triclinic HfMnGePbO₆ [P-1]
functional: ML-HSE06
energy advantage of parallel spin alignment over the best alternative arrangement: -8 meV per magnetic atom

Mo2Co3Sn [P63/mmc]
functional: ML-r2SCAN+rVV10
energy advantage of parallel spin alignment over the best alternative arrangement: 13 meV per magnetic atom

monoclinic RuRh₃Si₄ [Pm]
functional: ML-r2SCAN
energy advantage of parallel spin alignment over the best alternative arrangement: -2 meV per magnetic atom

trigonal CeU₂Te₂Ir [P3₁21]
functional: ML-r2SCAN+rVV10
energy advantage of parallel spin alignment over the best alternative arrangement: 2 meV per magnetic atom